compound	symmetry	method	energy of cohesion [eV atom⁻¹]
La₈SbAs₃Ge₄	R3̄m	ML-r2SCAN+rVV10	5.28
IrNi₃Mn	C2/m	ML-DFT-r2SCAN	4.96
La31GeAu8	Pmmm	ML-DFT-r2SCAN	4.26
Co₉Nb	P4/m	ML-DFT-r2SCAN	4.88
HfSn3	I4/mmm	ML-DFT-r2SCAN	4.07
NaInP₂	P4̄2₁m	ML-r2SCAN+rVV10	3.07
LaYSmAlO₆	P2₁	ML-DFT-r2SCAN	6.98
Ag₃Sn₆Sb₅Pd₂Se₂₀	C2/m	ML-r2SCAN+rVV10	3.32
Cs₁₅In₈Rh₅Pb₁₂	Cm	ML-DFT-r2SCAN	2.57
Hf₃VN₅	Cm	ML-DFT-r2SCAN	6.98
Sc4GaC2Sb	P-6m2	ML-DFT-r2SCAN	5.36
Hf₇InB₈	Im3̄m	ML-DFT-r2SCAN	6.82
B₁₈H₂₀N₂O₂	P1̄	ML-r2SCAN+rVV10	4.59
Ag₆Pt₃In₂	C2/m	ML-DFT-r2SCAN	3.71
SrPdCuSi₂	I4̄m2	ML-DFT-r2SCAN	4.40
ZnSiO₃	P2₁2₁2₁	ML-DFT-r2SCAN	5.36